Estimates from a network trained on simulations for possibly hypothetical materials (not calculations)

Lu3Zn6Ga7Se21 [P3] by ML-r2SCAN+rVV10 => hole mass 1.7 m_e
Bi$_2$Mg$_2$Sr [P$\bar{3}$m1], titanium-for-magnesium substitution (TiMg), in the growth that favours it most by ML-r2SCAN+rVV10 with HSE06 band edges (remark: further charges may be stable) => formation energy with Fermi level in mid gap 1.0 eV
Ba$_2$HOI [C2/m] by ML-r2SCAN, quasi-harmonic to first order => mean linear thermal expansion at 300 K by r2SCAN 18 10⁻⁶/K
interface between CuZn(110) and sodium fluoride (001) by ML-r2SCAN+rVV10 with HSE06 band edges => electron barrier 4.1 eV
Zr$_4$Ca$_3$BaO$_{12}$ [P4/mmm], oxygen diffusion via vacancies, ion charge: -2, path: the easiest by ML-r2SCAN on a learned potential's paths => migration barrier 0.6 eV
I$\bar{4}$2m copper zinc germanium selenide (001) covered by Pm$\bar{3}$m HfRu(100) by ML-r2SCAN+rVV10 with HSE06 band edges (remark: this method failed a lab check) => electron barrier 0.3 eV
PdGe [Cmcm], (001) surface by an ML model of the study of adsorption in HSE06+D4 (starting from r2SCAN's structures) => adsorption energy of H by HSE06+D4 -0.1 eV
hafnium silicate/crystalline titanium carbide interface by ML-r2SCAN (remark: a learned potential made the glass; this method failed a lab check) => effective work function 5.0 eV
CsK3HgBr6 [R-3c] by ML-r2SCAN+rVV10 => estimated band gap 2.8 eV
MoHf$_2$O$_7$ [R3m], molybdenum diffusion via vacancies, ion charge: 2, path: the easiest by ML-r2SCAN on a learned potential's paths => migration barrier 2.4 eV
I4/mmm barium peroxide (001) covered by Pm$\bar{3}$m tetrairon nitride (110) by ML-r2SCAN+rVV10 with HSE06 band edges (remark: this method failed a lab check) => electron barrier 2.7 eV
In$_2$CaTe$_2$Se$_2$ [Cccm] by ML-r2SCAN+rVV10 => hole mass 0.6 m_e